By comparison, the ML-estimated Debye temperature of AgYbAs$_2$ is 249 K.